Hf2CBi2 (R-3), (0001) surface | ML-RPBE | RPBE adsorption energy of H 0.8 eV
MgPd5Cu (P4/mmm), (100) surface | an ML model of the study of adsorption in HSE06+D4 (starting from r2SCAN's structures) | C* adsorption energy ΔE_ads (hybrid DFT, HSE06+D4) 2.0 eV
TaPt3 (Pmmn), (011) surface | ML-DFT (r2SCAN) | ΔE_ads(NH3) at the r²SCAN level -1.3 eV
Ca (P6_3/mmc), (10-11) surface | ML-DFT (r2SCAN) | r²SCAN ΔE_ads(O) -3.4 eV
Cu3Ir4RuS8O5 (P4/mmm), (102) surface | ML-RPBE | OOH adsorption energy (RPBE) 3.5 eV
Mg3Mn2O8 (Cmce), (131) surface | an ML model of the study of adsorption in HSE06+D4 (starting from r2SCAN's structures) | H* adsorption energy ΔE_ads (hybrid DFT, HSE06+D4) -1.7 eV
Ni2Cu2Zn3As (P-4m2), (001) surface | an ML model of the study of adsorption in HSE06 (starting from r2SCAN's structures) | CO adsorption energy (HSE06) -0.6 eV
Cr2Pd9Te (P4/mmm), (100) surface | ML-RPBE | RPBE adsorption energy of H -0.4 eV
MnTm2Se4 (Pnma), (001) surface | ML-RPBE | RPBE adsorption energy of H 0.9 eV
NiRh (Pmmn), (001) surface | ML-RPBE | OH adsorption energy (RPBE) 0.1 eV
RhGe2 (Fm-3m), (111) surface | ML-DFT (r2SCAN) | ΔE_ads(NH3) at the r²SCAN level -0.8 eV
BeTiGeO5 (Pnma), (001) surface | an ML model of the study of adsorption in HSE06+D4 (starting from r2SCAN's structures) | H* adsorption energy ΔE_ads (hybrid DFT, HSE06+D4) 0.0 eV